CsLiTa₂P₂O₁₁ (P3̄) / ML-r2SCAN meta-GGA / clamped-ion dielectric permittivity ε(∞): 3.03
BaMg₂S₃ (Imm2), temperature: 300 / ML-r2SCAN meta-GGA / isotope-pure κph at T = 300 K, averaged over directions (BTE, r2SCAN): 3.3 W/mK
a-La–Al–B–N (22 at.% La, 12 at.% Al, 33 at.% B and 33 at.% N) / ML-r2SCAN meta-GGA (remark: a learned potential made the glass) / E_form: -1.18 eV per atom
SrGd2PtO5 (P4/mbm) / ML-r2SCAN meta-GGA / mh*: 2.27 m0